formula & symmetry & functional & bulk modulus [GPa] \\
\hline
Cu$_{2}$FeV intermetallic & No. 99 & ML-r2SCAN & 150 \\
Ir12 Si4 Sn1 & No. 229 & ML-r2SCAN & 307 \\
triclinic C18H18AuN6LiO2S6 & P-1 & ML-r²SCAN+rVV10 & 13.7 \\
Ge4 Ni17 Si3 Zr6 & No. 42 & ML-r2SCAN & 190 \\
Er8 Nb3 S10 Si2 & No. 187 & ML-r²SCAN+rVV10 & 107 \\
Hf$_{3}$TiIn intermetallic & No. 63 & ML-r2SCAN & 107 \\
Ca3 O8 Si2 Sr9 & No. 6 & ML-r2SCAN & 62 \\
S2 Se3 Sn6 Te1 & No. 12 & ML-r²SCAN+rVV10 & 49.7 \\
barium molybdenum carbide (BaMoC$_{2}$) & No. 194 & ML-r2SCAN & 128 \\
Ag2Sn6Ir3Pd & P1 & ML-r2SCAN & 118 \\
Bi1 K1 O8 Si2 Te2 & No. 8 & ML-r2SCAN & 40.7 \\
rubidium nickel mercury selenide (Rb$_{2}$NiHg$_{2}$Se$_{5}$) & No. 29 & ML-r2SCAN & 19.8 \\
Ag2 Br3 Cl3 Ir1 & No. 72 & ML-r²SCAN+rVV10 & 26.3 \\
magnesium cobalt palladium antimonide (Mg$_{8}$CoPd$_{7}$Sb$_{8}$) & No. 5 & ML-r²SCAN+rVV10 & 90 \\
B8 Co2 Fe4 Pt7 Rh1 & No. 38 & ML-r2SCAN & 245 \\
rhodium sulfide (Rh$_{3}$S$_{5}$) & No. 36 & ML-r2SCAN & 132 \\
Li$_{15}$Zn$_{5}$Pb$_{4}$ intermetallic & No. 121 & ML-r2SCAN & 32.5 \\
Sc$_{3}$Pd$_{2}$CuAl$_{3}$ intermetallic & No. 189 & ML-r2SCAN & 113 \\
H2 K1 S6 Te6 & No. 1 & ML-r²SCAN+rVV10 & 13.9 \\
lanthanum praseodymium bismuth phosphide (La$_{5}$Pr$_{5}$Bi$_{2}$P$_{8}$) & No. 162 & ML-r2SCAN & 70 \\
KBaAuTe & P4/nmm & ML-r2SCAN & 22.3 \\
AlHg$_{3}$ intermetallic & No. 139 & ML-r2SCAN & 45.8 \\
As1 O13 Pb4 Sb1 Ti2 & No. 5 & ML-r2SCAN & 131 \\
SrTa2H7 & I41md & ML-r2SCAN & 107 \\
ordered Al$_{0.5}$Ga$_{0.5}$S & No. 156 & ML-r²SCAN+rVV10 & 33.6 \\
Ag2 B1 Ga1 Se4 & No. 82 & ML-r2SCAN & 65 \\
Sb$_{3}$H$_{13}$C$_{6}$O$_{12}$ & No. 4 & ML-r²SCAN+rVV10 & 18.6 \\
Ni1 O5 P1 Sb1 & No. 1 & ML-r²SCAN+U & 59 \\
Sr9Si4Po3O23 & P212121 & ML-r²SCAN+U & 80 \\
Cu1 Ga4 Si3 & No. 229 & ML-r²SCAN+D3 & 86 \\
Cs3NaI2 & Cmcm & ML-r2SCAN & 8.4 \\
CsGaSn & P63/mmc & ML-r²SCAN+rVV10 & 27.0 \\